amorphous In33Si67 was studied in ML-r2SCAN+rVV10 (remark: a learned potential made the glass), where its energy of formation from the elements equals 0.13 eV per atom.
Within ML-r2SCAN+rVV10, K2HfSeO6 [Pbca] is found to have an estimated bandgap energy of 2.76 eV.
Within ML-HSE06, a Mg-on-In substitution (Mg_In) in BaIn2Se4 [Fddd] (remark: further charges may be stable) is found to have an acceptor level (0/1−) above Ev of 0.42 eV.
the Si(110)–TiN interface, with interfacial N was studied in ML-r²SCAN, where its energy per unit interface area equals 1.32 J/m^2.
Within ML-r²SCAN, Sr13Nb14O42 [P-1] is found to have a shear elastic modulus of 92 GPa.
BaZnAl2S5 [P21] was studied in ML-r²SCAN, where its orientation-averaged linear expansion coefficient α(300 K) equals 12.6 10⁻⁶/K.
Within ML-HSE06, Cs3Ba2H7 [I4/mmm] is found to have an estimated bandgap energy of 3.14 eV.
Within ML-r2SCAN+rVV10, Ca3Au4(BF4)2F24 [P3] is found to have an effective mass of holes of 27.3 mₑ.
Within ML-r²SCAN, the IrTa/a-SiO2 interface (remark: a learned potential made the glass; this method failed a lab check) is found to have an effective metal work function of 4.18 eV.
Ba4ErSb3O12 [P1] was studied in ML-r²SCAN, where its heat of formation equals -2.59 eV per atom.
Within an ML model of a learned potential, melt-quenched amorphous S-Te-Sb-As (28 at.% Te, 24 at.% Sb and 11 at.% As, balance S) is found to have a density ρ of 4.68 g/cm3.
Zr3Nb4N8 [R3m] was studied in ML-r²SCAN, where its electrical resistivity at 300 K equals 89 micro-ohm cm.
melt-quenched amorphous indium aluminum tellurium oxide (In0.58Al0.24Te0.18O1.59) was studied in ML-r²SCAN (remark: a learned potential made the glass), where its dielectric constant κ (static) equals 14.6.
The (111) surface of NaInSb3As [Pnma] (from the bulk band edges) was studied in ML-r2SCAN+rVV10, where its ionization potential (IP) equals 4.27 eV.
Within ML-r2SCAN+rVV10, melt-quenched amorphous tin phosphorus gallium oxide (Sn0.56P0.29Ga0.15O2.07) (remark: a learned potential made the glass) is found to have an elastic modulus of 90 GPa.
Within ML-r2SCAN+rVV10, tetragonal PbTiO3(210) with an YCu5(11-21) overlayer (remark: this method failed a lab check) is found to have an interface separation energy of 2.05 J/m^2.